| formula | theory | remark | energy of formation (E_form) [eV atom⁻¹] |
|---|---|---|---|
| amorphous As30Ge8Se46Te16 | ML-r²SCAN+D3 | a learned potential made the glass | -0.02 |
| amorphous 95Al2O3–5Y2O3 (mol%) | ML-r2SCAN meta-GGA | a learned potential made the glass | -3.14 |
| amorphous As26Sb21S45Se8 | ML-r²SCAN+D3 | a learned potential made the glass | -0.10 |
| amorphous Si57La29Mg14 oxide | ML-r2SCAN meta-GGA | a learned potential made the glass | -3.19 |
| amorphous As11Si3Te64S22 | ML-r²SCAN+D3 | a learned potential made the glass | 0.03 |
| amorphous As76Te24 | ML-r²SCAN+D3 | a learned potential made the glass | 0.11 |
| Si-La-Y-Ti-O-N glass (cation ratio Si:La:Y:Ti = 55:29:11:5, N/(N+O) = 0.31) | ML-r2SCAN meta-GGA | a learned potential made the glass | -2.67 |
| amorphous Ge22Si13As8Se38Te19 | ML-r²SCAN+D3 | a learned potential made the glass | -0.13 |
| amorphous As15Si19S66 | ML-r²SCAN+D3 | a learned potential made the glass | -0.39 |
| amorphous Ge12Sb10Te40S38 | ML-r²SCAN+D3 | a learned potential made the glass | -0.08 |
| amorphous La60Si36Ta4 oxide | ML-r2SCAN meta-GGA | a learned potential made the glass | -3.45 |
| amorphous 40.8Al2O3–59.2GeO2 (mol%) | ML-r2SCAN meta-GGA | a learned potential made the glass | -2.66 |
| amorphous Al0.44Si0.4Ta0.16O1.544N0.211 | ML-r2SCAN meta-GGA | a learned potential made the glass | -2.74 |
| amorphous Al44Si35Y21 oxide | ML-r2SCAN meta-GGA | a learned potential made the glass | -3.20 |
| amorphous As27Sb8Se65 | ML-r²SCAN+D3 | a learned potential made the glass | -0.04 |
| amorphous Ga55Y28Al17 oxynitride with 5% N | ML-r2SCAN meta-GGA | a learned potential made the glass | -2.72 |
| amorphous Y0.62Al0.38O1.265N0.156 | ML-r2SCAN meta-GGA | a learned potential made the glass | -3.22 |
| amorphous Ta0.43Si0.43Y0.14O1.073N0.715 | ML-r2SCAN meta-GGA | a learned potential made the glass | -2.21 |
| amorphous Ga20As3Se77 | ML-r²SCAN+D3 | a learned potential made the glass | -0.22 |
| amorphous Si69Ta31 oxynitride with 23% N | ML-r2SCAN meta-GGA | a learned potential made the glass | -2.40 |
| amorphous Ge29Ga9Se43Te19 | ML-r²SCAN+D3 | a learned potential made the glass | -0.19 |
| amorphous Ge40Ga10Te50 | ML-r²SCAN+D3 | a learned potential made the glass | -0.01 |
| amorphous Sb18Ge7Se56S19 | ML-r²SCAN+D3 | a learned potential made the glass | -0.09 |
| amorphous Sb24S51Se25 | ML-r²SCAN+D3 | a learned potential made the glass | -0.05 |
| amorphous Al59Si22La16Ta3 oxide | ML-r2SCAN meta-GGA | a learned potential made the glass | -3.19 |
| amorphous 80.2SiO2–16.8La2O3–3Al2O3 (mol%) | ML-r2SCAN meta-GGA | a learned potential made the glass | -3.17 |
| amorphous Ge47Si7Se24Te22 | ML-r²SCAN+D3 | a learned potential made the glass | -0.02 |
| amorphous As23Sb15Ge12S50 | ML-r²SCAN+D3 | a learned potential made the glass | -0.13 |
| amorphous Ge25S61Se14 | ML-r²SCAN+D3 | a learned potential made the glass | -0.18 |
| amorphous Al0.51Si0.35Y0.14O1.552N0.082 | ML-r2SCAN meta-GGA | a learned potential made the glass | -3.03 |
| amorphous Ge35As22Se43 | ML-r²SCAN+D3 | a learned potential made the glass | -0.07 |
| amorphous As36Sb20Te44 | ML-r²SCAN+D3 | a learned potential made the glass | 0.08 |